triclinic KAuI4O12 (P1) by ML-HSE06 => high-frequency dielectric constant 3.7
hexagonal Ge (germanium) (P63/mmc), hydrogen at an interstitial site, at the chemical potential limit most favorable to the defect by ML-r2SCAN with HSE06 band edges (remark: further charges may be stable) => formation energy (EF = Eg/2) 2.1 eV